formula & symmetry & system & method & remark & result \\
\hline
layered LiNbO$_2$(0001) on TiO$_2$(110) (P4$_2$/mnm) & - & - & ML-r2SCAN+rVV10 & this method failed a lab check & work of separation 1.14 J/m2 \\
InP–In$_{0.6875}$Al$_{0.3125}$As heterointerface, (001) orientation, at the in-plane lattice constant of AlAs$_{0.375}$Sb$_{0.625}$ & - & - & ML-HSE06 + spin-orbit coupling & this method failed a lab check & valence-band offset (InP minus In$_{0.6875}$Al$_{0.3125}$As) -0.22 eV \\
β-Al1.5Ga0.5O3/β-AlIn0.25Ga0.75O3 on β-Ga2O3(−201) & - & - & an ML model of a dielectric-dependent hybrid + spin-orbit coupling & this method failed a lab check & valence-band offset (β-Al$_{1.5}$Ga$_{0.5}$O$_3$ minus β-AlIn$_{0.25}$Ga$_{0.75}$O$_3$) -0.32 eV \\
tetragonal ZnF$_2$(101)/cubic BaO(100) interface & - & - & ML-r2SCAN+rVV10 with HSE06 band edges & - & valence-band offset (ZnF$_2$ minus BaO) -4.18 eV \\
Zn2InOF5 & Cmmm & - & ML-r2SCAN+rVV10 & - & formation energy from the elements -2.48 eV per atom \\
RaSc$_2$O$_4$(OH)$_2$·2H$_2$O & P2$_1$/c & - & ML-DFT (r2SCAN) & - & bulk elastic modulus 60 GPa \\
Ca$_6$Mg$_8$Ga$_{16}$B$_4$Pt & C2 & - & ML-r2SCAN, quasi-harmonic to first order & - & mean linear thermal expansion coefficient at room temperature from r2SCAN 15.5 ppm/K \\
amorphous Al–Si–La–O (23 at.% Al, 8.4 at.% Si, 6.9 at.% La and 61.7 at.% O) & - & - & ML-DFT (r2SCAN) & a learned potential made the glass & static k value 10.2 \\
Ba0.5Ca0.5Zr0.5Hf0.5O3/CaSnO3 on PbHf0.75Ti0.25O3(001) & - & - & an ML model of a dielectric-dependent hybrid + spin-orbit coupling & this method failed a lab check & valence-band offset (Ba$_{0.5}$Ca$_{0.5}$Zr$_{0.5}$Hf$_{0.5}$O$_3$ minus CaSnO$_3$) 0.21 eV \\
CaMgAg$_2$Au$_4$ (10-17) & R-3m & - & ML-DFT (r2SCAN) & - & adsorption energy of H$_2$O calculated with the r²SCAN functional -0.81 eV \\
CaAu$_2$Ga$_3$ (100) & Cmcm & - & ML-DFT (r2SCAN) & - & adsorption energy of CO calculated with the r²SCAN functional -0.64 eV \\
CdBe$_2$Te$_3$ & Cc & $\mathrm{Gd_{Cd}}$, in the growth that favours it most & ML-r2SCAN with HSE06 band edges & further charges may be stable & formation energy with the Fermi level at midgap 1.96 eV \\
Y3GaSe2 & C2/m & - & ML-PBEsol + spin-orbit coupling & - & bulk resistivity at room temperature 40.2 micro-ohm cm \\
MgRh$_4$Pb$_7$O$_4$F$_{24}$ & Pc & - & ML-hybrid DFT (HSE06) & - & clamped-ion dielectric permittivity ε(∞) 3.90 \\
TiAl(101) on RuO2(101) (rutile structure) & - & - & ML-r2SCAN+rVV10 & this method failed a lab check & work of separation 5.02 J/m2 \\
β-Ga2O3/β-Al0.25Ga1.75O3 on β-In0.5Ga1.5O3(001) & - & - & an ML model of a dielectric-dependent hybrid + spin-orbit coupling & this method failed a lab check & valence-band offset (β-Ga$_2$O$_3$ minus β-Al$_{0.25}$Ga$_{1.75}$O$_3$) 0.01 eV \\